Surrogate-model predictions

According to ML-r2SCAN+rVV10, a TaNi2(001) (I4/mmm)/Cd(10-10) (P63/mmc) junction has an interfacial work of separation of 3.13 J/m^2.
At the ML-r2SCAN+rVV10 level, a Bi2Ru2O7(110) (Fd-3m)/Nb(110) (Im-3m) junction shows an interfacial work of separation of 4.65 J/m^2.
According to ML-r2SCAN+rVV10, Pm-3m BaMoO3(100) on R-3 Pd20Te7(01-12) has an interfacial work of separation of 1.49 J/m^2.
At the ML-r2SCAN+rVV10 level, an Er(0001) (P63/mmc)/Mo2C(101) (Pbcn) junction shows an interfacial work of separation of 4.09 J/m^2.
At the ML-r2SCAN+rVV10 level, a Be(10-11) (P63/mmc)/Ti3O(10-10) (P-31c) junction shows an interfacial work of separation of 3.14 J/m^2.
At the ML-r2SCAN+rVV10 level, a VB2(10-12) (P6/mmm)/BaZnO2(01-12) (P3121) junction (remark: this method failed a lab check: work of separation) shows an interfacial work of separation of 2.17 J/m^2.
At the ML-r2SCAN+rVV10 level, a SrY2O4(001) (Pnma)/BeTe(110) (F-43m) junction shows an interfacial work of separation of 0.96 J/m^2.
At the ML-r2SCAN+rVV10 level, a Pd3Te2(010) (Cmcm)/ScVO4(100) (I41/amd) junction (remark: this method failed a lab check: work of separation) shows an interfacial work of separation of 0.6 J/m^2.
According to ML-r2SCAN+rVV10, Fm-3m Ag(100) on P-3m1 TiS2(0001) (remark: this method failed a lab check: work of separation) has an interfacial work of separation of 1.23 J/m^2.
At the ML-r2SCAN+rVV10 level, a Ti6O(0001) (P-31c)/PdAs2(100) (Pa-3) junction shows an interfacial work of separation of 3.69 J/m^2.
According to ML-r2SCAN+rVV10, a V3Si(100) (Pm-3n)/Mg(10-10) (P63/mmc) junction has an interfacial work of separation of 2.19 J/m^2.
At the ML-r2SCAN+rVV10 level, a Ga(111) (Cmce)/Ge2Sb2Te5(0001) (P-3m1) junction (remark: this method failed a lab check: work of separation) shows an interfacial work of separation of 0.58 J/m^2.